Machine-learning estimates, not calculations

Within ML-estimated r²SCAN+rVV10, the V(110)–Mo-terminated Mo2B(001) interface (remark: this method has passed no lab check, and failed one on pairs that react) is found to have an interfacial cleavage energy of 5.65 J m-2.

Within ML-estimated r²SCAN+rVV10, the Ga2AsP(100) [zincblende (110)]/CdTe(110) interface is found to have a work of separation (WoS) of 0.4 J m-2.

the LaZn(110)/GeS(100) interface was studied in ML-estimated r²SCAN+rVV10 (remark: this method failed a lab check: work of separation), where its work of separation (WoS) equals 1.19 J m-2.

Im-3m Ta(110) on P63/mmc Mo2GaC(0001) was studied in ML-estimated r²SCAN+rVV10, where its work of separation (WoS) equals 6.09 J m-2.

Within ML-estimated r²SCAN+rVV10, Fm-3m BaS(100) on Pnma Sr3SiO(010) is found to have a work of separation (WoS) of 0.61 J m-2.

Within ML-estimated r²SCAN+rVV10, the LuMg(100)/Gd2BiO2(101) interface is found to have a work of separation (WoS) of 2.71 J m-2.

Within ML-estimated r²SCAN+rVV10, the LaOF(101)/Ag2O3(110) interface is found to have a work of separation (WoS) of 1.67 J m-2.

Within ML-estimated r²SCAN+rVV10, the PtSb(10-10)/cubic SrZrO3(100) interface (remark: this method failed a lab check: work of separation) is found to have a work of separation (WoS) of 0.91 J m-2.

the Al(110)/FeSe2(101) interface was studied in ML-estimated r²SCAN+rVV10 (remark: this method failed a lab check: work of separation), where its work of separation (WoS) equals 1.32 J m-2.

Within ML-estimated r²SCAN+rVV10, the TaN(11-20) [P-6m2]/TeO3(0001) interface (remark: this method failed a lab check: work of separation) is found to have a work of separation (WoS) of 6.68 J m-2.

Within ML-estimated r²SCAN+rVV10, the AlB2-type YSi2(10-10)/PbZrO3(001) interface (remark: this method failed a lab check: work of separation) is found to have a work of separation (WoS) of 1.28 J m-2.

Within ML-estimated r²SCAN+rVV10, the Ta4AlC3(0001)/Cr2AlC(10-10) interface is found to have a work of separation (WoS) of 3.11 J m-2.

the YZn(110)/Cr(100) interface was studied in ML-estimated r²SCAN+rVV10, where its work of separation (WoS) equals 2.56 J m-2.

Within ML-estimated r²SCAN+rVV10, the NiSb(0001)/BaCl2(001) interface (remark: this method failed a lab check: work of separation) is found to have a work of separation (WoS) of 0.93 J m-2.

Within ML-estimated r²SCAN+rVV10, the Ni5Ge3(110)/BP(111)A interface (remark: this method failed a lab check: work of separation) is found to have a work of separation (WoS) of 3.43 J m-2.

the TiAl(101)–PdCoO2(01−12) interface was studied in ML-estimated r²SCAN+rVV10 (remark: this method has passed no lab check, and failed one on pairs that react), where its interfacial cleavage energy equals 3.55 J m-2.